Estimated by a model fitted to DFT

formula & functional & remark & work of separation [J m⁻²] \\
\hline
Fddd TiSi2(010) on R-3m LiCoO2(0001) & estimated r2SCAN+rVV10 & this method failed a lab check: work of separation & 0.69 \\